| formula | method | remark | separation energy per unit area [J m-2] |
|---|---|---|---|
| bilayer As$_2$S$_3$ | ML-r²SCAN+rVV10 | this method failed a lab check | 0.261 |
| bilayer TaCoS$_2$ | ML-r²SCAN+rVV10 | this method failed a lab check | 0.385 |
| bilayer ScOBr | ML-r²SCAN+rVV10 | this method failed a lab check | 0.213 |
| bilayer NiTe | ML-r²SCAN+rVV10 | this method failed a lab check | 0.607 |
| bilayer CoGeSe3 | ML-r²SCAN+rVV10 | this method failed a lab check | 0.306 |
| bilayer ZrBr | ML-r²SCAN+rVV10 | this method failed a lab check | 0.277 |
| bilayer Cl | ML-r²SCAN+rVV10 | this method failed a lab check | 0.248 |
| bilayer phosphorus | ML-r²SCAN+rVV10 | this method failed a lab check | 0.374 |
| bilayer FeOCl | ML-r²SCAN+rVV10 | this method failed a lab check | 0.222 |
| bilayer VGa$_4$S$_4$F(H$_2$S)$_2$ | ML-r²SCAN+rVV10 | this method failed a lab check | 0.286 |
| bilayer TaMnTe$_5$ | ML-r²SCAN+rVV10 | this method failed a lab check | 0.363 |
| bilayer InBr3 | ML-r²SCAN+rVV10 | this method failed a lab check | 0.176 |